Surrogate-model predictions

crystal & method & remark & result \\
\hline
tetragonal TiAl(110)/tetragonal MnAl(001) junction & ML-r2SCAN+rVV10 & - & work of interfacial separation 4.26 J/m² \\
hexagonal Ti2GaN(10-11)/tetragonal Hf2Si(001) junction & ML-r2SCAN+rVV10 & - & work of interfacial separation 3.18 J/m² \\
cubic HoS(100)/tetragonal NbBO4(110) junction & ML-r2SCAN+rVV10 & this method failed a lab check: work of separation & work of interfacial separation 1.26 J/m² \\
Co(0001) on MoN(10−11) (δ-MoN structure) & ML-r2SCAN+rVV10 & this method has passed no lab check, and failed one on pairs that react & work of separation (WoS) 3.41 J/m² \\
I-42d SiO2(100) on R-3c AlF3(01-12) & ML-r2SCAN+rVV10 & - & work of interfacial separation 2.16 J/m² \\
hexagonal Ti3Al(0001)/cubic CsF(100) junction & ML-r2SCAN+rVV10 & this method failed a lab check: work of separation & work of interfacial separation 0.8 J/m² \\
hexagonal CrSi2(10-10)/orthorhombic PdP2O6(010) junction & ML-r2SCAN+rVV10 & - & work of interfacial separation 1.45 J/m² \\
cubic Rh(100)/cubic TbTe(100) junction & ML-r2SCAN+rVV10 & - & work of interfacial separation 3.06 J/m² \\